A fitted model's guesses for materials that may not exist.

With ML-DFT (r2SCAN), we obtain for Ba2Mg2Nb2Se2O13 [C2/c, monoclinic] (temperature: 300 K) a lattice thermal conductivity (c) of 1.6 W/(m K).
With ML-DFT (r2SCAN), we obtain for Ca2Ni4ZnAs3 [P-4m2, tetragonal] an elastic constant (C13) of 94 GPa.
With ML-DFT (r2SCAN), we obtain for Sr2Cu9Al [Cmmm, orthorhombic] a volume of 16 Å³/atom.
Calculations on La2NiPd3Al4 [P-4m2, tetragonal] with ML-DFT (r2SCAN) yield a spin polarisation of current of 4 %.
Calculations on Zr2Sc3B3C4 [Cmcm, orthorhombic] with ML-DFT (r2SCAN) yield an elastic constant (C13) of 91 GPa.
With ML-r2SCAN+rVV10 with HSE06 band edges, we obtain for ScAlN2(100) [wurtzite (11-20)] on top of HfO2(011) (Pbca) a conduction offset (film less substrate) of 0.2 eV.
With ML-r2SCAN and r2SCAN+rVV10, we obtain for SrY2PbS5 [Pnma, orthorhombic] a highest polar longitudinal frequency of 340 cm-1.
With ML-DFT (r2SCAN), we obtain for Pb2MgPtO6 [Fm-3m, cubic] a states at Fermi level of 0.30 per eV per atom.